# ML estimates for known or invented materials (not first-principles results)

ML-r²SCAN+U run on CoCuYBaO5 in #99 finished: enthalpy of formation = -2.32 eV/atom
ML-r2SCAN meta-GGA run on CoIr in Pmma finished: direction-averaged coefficient of linear thermal expansion (CLTE) at 300 K = 9.4 ×10⁻⁶ K⁻¹
ML-HSE06 with spin–orbit coupling run on Si0.125Ge0.875/Si0.46875Ge0.53125 on Si0.71875Ge0.28125(001) (remark: this method failed a lab check) finished: conduction band discontinuity ΔE_c (positive if higher in Si0.46875Ge0.53125) = -0.14 eV
ML-r²SCAN with hybrid band edges run on a-Ti0.8Sc0.2O1.9/GaN gate stack (remark: a learned potential made the glass; this method failed a lab check) finished: conduction band offset (Ti0.8Sc0.2O1.9 relative to GaN) = 0.74 eV
ML-r2SCAN meta-GGA run on barium strontium ruthenium oxide Ba3SrRu2O9 in #15, (111)-oriented surface finished: ionization energy = 3.33 eV
ML-HSEsol run on Li4CoPtO4 in C2/m finished: total (electronic + ionic) dielectric constant = 11.3
ML-r2SCAN meta-GGA run on intermetallic Ca3HoPd4 in #229 finished: electrical resistivity at 300 K = 8.5 uOhm cm
ML-r2SCAN meta-GGA run on Sc3GeTe2(100) surface in #12 finished: E_vac − E_F = 3.59 eV
ML-r²SCAN+rVV10 run on barium palladium arsenide BaPdAs in #198 finished: modulus of rigidity = 21.5 GPa
ML-r2SCAN meta-GGA run on melt-quenched amorphous Co74Nb26 (remark: a learned potential made the glass; the modulus is about 15% above a fully relaxed glass's) finished: E = 157 GPa
ML-DFT (PBEsol) run on GePt3 in #221 finished: electrical resistivity at 300 K = 40.2 uOhm cm
ML-r²SCAN+rVV10 with HSE06 band edges run on 1L-HfSe2/RuAl (110) (remark: this method failed a lab check) finished: n-SBH = 0.29 eV
ML-r²SCANh run on Rb2Te3O7 in #2 (remark: without LO-TO splitting) finished: ω_max(Γ) = 810 cm⁻¹
ML-r2SCAN meta-GGA run on Na6OTe2 in Fm-3m (remark: without LO-TO splitting) finished: ω_max(Γ) = 368 cm⁻¹
ML-HSE06 hybrid DFT run on KAg3Se2 in C2/m, (20-1) surface, from the bulk band edges finished: ionization energy = 4.56 eV
ML-r²SCAN+rVV10 with HSE06 band edges run on 1L-HfS2/Re (0001) (remark: this method failed a lab check) finished: n-SBH = 0.32 eV
ML-r²SCAN with HSE06 band edges run on KTlO2 in R-3m, interstitial H (remark: further charges may be stable) finished: (+/0) donor level above the valence band = 2.06 eV
ML-r2SCAN meta-GGA run on intermetallic MgNiBeSn in #216, neutral tin-site vacancy (V_{Sn}), in the tin-rich limit finished: defect formation enthalpy ΔH_f = 0.17 eV
ML-HSE06 hybrid DFT run on TaZn2N3 in Cmc21, N on Zn's site (remark: further charges may be stable) finished: (+/0) donor level above the valence band = 1.53 eV
ML-r²SCAN+rVV10 with HSE06 band edges run on ZnGa2O4 (110)/CdTe (110) heterointerface finished: valence band discontinuity ΔE_v (positive if higher in ZnGa2O4) = -2.62 eV
ML-r²SCAN+rVV10 with HSE06 band edges run on Ba2SeS in R-3m, La on Ba's site (remark: further charges may be stable) finished: (+/0) donor level above the valence band = 2.86 eV
ML-HSE06 hybrid DFT run on Cr4O5F2(011) surface in #20, from the bulk band edges finished: ionization energy = 7.48 eV
ML-r2SCAN meta-GGA run on TiW2Mn4B4 in I4/mmm, (001) surface finished: r²SCAN adsorption energy of S = -3.12 eV
ML-r²SCAN+rVV10 run on glassy 79.5SiO2·20.5Ta2O5 (remark: a learned potential made the glass) finished: density = 4.07 g/cm^3
ML-r2SCAN meta-GGA run on Ni3Sn4 deposited on ZnTe (001) finished: interfacial energy γ = 0.87 J/m2
ML-r²SCAN with hybrid band edges run on a-Si0.5Ga0.5O1.27N0.32/Si3Ge gate stack (remark: a learned potential made the glass; this method failed a lab check) finished: conduction band offset (Si0.5Ga0.5O1.27N0.32 relative to Si3Ge) = 1.06 eV
ML-r2SCAN meta-GGA run on melt-quenched amorphous Ga48In18Ge34 (remark: a learned potential made the glass) finished: static relative permittivity = 24.3
ML-r²SCAN+rVV10 run on amorphous Co64La28Y8 oxide (remark: a learned potential made the glass) finished: formation energy = -2.51 eV/atom
ML-r2SCAN meta-GGA run on ZnSiO3 (zinc metasilicate) in #15 (remark: without LO-TO splitting) finished: ω_max(Γ) = 1085 cm⁻¹
ML-r2SCAN meta-GGA run on Ba7SrMg7Ag6 in Cm finished: plasma frequency = 2.24 eV
ML-r2SCAN meta-GGA run on Ba2SnO4 (dibarium stannate) in #189, (10-10)-oriented surface finished: ionization energy = 3.96 eV
ML-r²SCAN+rVV10 run on glassy 72.4Al2O3·27.6TiO2 (remark: a learned potential made the glass) finished: density = 3.33 g/cm^3